Calculated results with some random noise added

Q: What does approximate HSE06 give for the S-C pair (S_O–C_O) in monoclinic HfO2 (P2_1/c) (remark: a level of C_O–S_O may be missing)?
A: The ε(1+/2+) − E_v is 2.66 eV.